Estimated by a model fitted to DFT

Compound	Method	Remark	Ideal work of separation [J m⁻²]
Pm-3m Ti3AlC(100)/C2/m TiO(20-1) interface	ML-estimated r²SCAN+rVV10	-	4.3
Pnma Ru2Si(001)/Pm-3m BaZrO3(100) interface	ML-estimated r²SCAN+rVV10	this method failed a lab check: work of separation	1.5
Pd(111) coating on β-NaFeO2-type MgSiN2(100)	ML-estimated r²SCAN+rVV10	this method failed its lab check	2.3
P-62m Pd2Ge(10-10)/Pm-3m RuAl(100) interface	ML-estimated r²SCAN+rVV10	-	4.3
P6/mmm LaCu2(10-11)/P21/c Pd7Se2(001) interface	ML-estimated r²SCAN+rVV10	-	3
P63/mmc Dy(0001)/I4/m Nb5Te4(110) interface	ML-estimated r²SCAN+rVV10	-	1.9
Pnma TiB(001)/P-4m2 AlInAs2(001) [zincblende (100)] interface	ML-estimated r²SCAN+rVV10	this method failed a lab check: work of separation	2.7
I4/mmm In(110)/R-3m RbHoO2(10-11) interface	ML-estimated r²SCAN+rVV10	this method failed a lab check: work of separation	0.5
C2/c LuNbO4(010)/P4/nmm Ba2OTe(001) interface	ML-estimated r²SCAN+rVV10	-	0.7
I4/m Ti5Se4(110)/R-3m LiPb(11-20) interface	ML-estimated r²SCAN+rVV10	-	0.8
P63/mmc CuAlO2(10-10)/P42/mnm TiO2(100) interface	ML-estimated r²SCAN+rVV10	-	1.4
Fe(110) coating on V-terminated aluminium diboride-type VB2(0001)	ML-estimated r²SCAN+rVV10	this method has passed no lab check, and failed one on pairs that react	5.6